1. amorphous Y67In33 oxide: ML-r2SCAN with HSE06's shift (remark: a learned potential made the glass; this method failed a lab check) estimated Eg (Tauc) 3.76 eV
2. glassy Se0.8Zn0.12Ge0.05Te0.03: ML-r2SCAN with HSE06's shift (remark: a learned potential made the glass; this method failed a lab check) estimated Eg (Tauc) 1.36 eV